Task: estimate the ML-r2SCAN+rVV10 result for I41/amd Mo2N(100) on Pnnm FeAs2(101) (remark: this method failed a lab check).
Answer: work of separation (WoS) 3.08 J/m2